Within ML-r²SCAN, Ti$_2$Os$_3$Si (space group P6$_3$/mmc, No. 194) is found to have a Drude plasma frequency of 2.92 eV. Within ML-r²SCAN, SrPd$_2$ (space group P$\bar{3}$m1, No. 164) is found to have a shear modulus μ of 28.2 GPa.